CsGaSBr2 (space group Pnma), (001) surface by ML-DFT (r2SCAN) → E_vac − E_VBM 6.14 eV
K10O3Br4 (space group I4/mmm), (103) surface by ML-DFT (r2SCAN) → E_vac − E_VBM 2.15 eV
LaYMg3Zn3Se6O3 (space group R3m), (11-20) face by ML-DFT (r2SCAN) → E_vac − E_VBM 5.29 eV
Na2SiTe2O (space group Cmc21), (100) face by ML-r2SCAN+rVV10 → E_vac − E_VBM 4.84 eV
Tutton salt K2Cu(SO4)2·6H2O, (010) face by ML-DFT (r2SCAN) → E_vac − E_VBM 5.66 eV
ordered CuZn0.5Mg0.5O2 (space group P2/c), (001) face by ML-DFT (r2SCAN) → E_vac − E_VBM 4.53 eV
SrTe (space group Fm-3m), (100) face by ML-DFT (r2SCAN) → E_vac − E_VBM 4.73 eV
RbKPb2F6 (space group Amm2), (011) surface by ML-DFT (r2SCAN) → E_vac − E_VBM 5.85 eV
C9H17B10NO (space group P-1), (001) face by ML-DFT (r2SCAN) → E_vac − E_VBM 5.80 eV
Ca3ZnO4 (space group Pmn21), (010) face by ML-DFT (r2SCAN) → E_vac − E_VBM 4.10 eV
SrCa3Hf7Cu4S20 (space group R-3m), (01-15) face by ML-DFT (r2SCAN) → E_vac − E_VBM 5.15 eV
Ca2MgTeO6 (space group C2/m), (11-1) face by ML-DFT (r2SCAN) → E_vac − E_VBM 5.03 eV
SrSiSbN (space group I212121), (013) face by ML-DFT (r2SCAN) → E_vac − E_VBM 3.93 eV
In2HfS3 (space group P21/m), (100) face by ML-DFT (r2SCAN) → E_vac − E_VBM 4.78 eV
CoMnTeO6 (space group P42nm), (100) surface by ML-DFT (r2SCAN) → E_vac − E_VBM 7.05 eV
Na4BiIn3S8 (space group R-3m), (01-12) face by ML-DFT (r2SCAN) → E_vac − E_VBM 5.63 eV
Lu3YC3 (space group R3c), (10-11) surface by ML-DFT (r2SCAN) → E_vac − E_VBM 3.01 eV
In2TiMoO8 (space group P2), (101) face by ML-r2SCAN+rVV10 → E_vac − E_VBM 7.54 eV
SmV3Cu7O11 (space group R-3m), (01-12) face by ML-DFT (r2SCAN) (remark: 4f levels left out) → E_vac − E_VBM 4.30 eV
Ce2CdN2Se2 (space group P42/nmc), (104) face by ML-DFT (r2SCAN) → E_vac − E_VBM 4.94 eV
Fr2NaAmBr6 (space group Fm-3m), (111) face by ML-DFT (r2SCAN) → E_vac − E_VBM 4.75 eV
Ba24Mg7CuO32 (space group R-3c), (0001) surface by ML-r2SCAN+rVV10 → E_vac − E_VBM 2.66 eV
Tl2PbZrSe4 (space group I-42m), (102) surface by ML-DFT (r2SCAN) → E_vac − E_VBM 5.15 eV
RbTiSeS2 (space group P-1), (001) face by ML-r2SCAN+rVV10 → E_vac − E_VBM 4.14 eV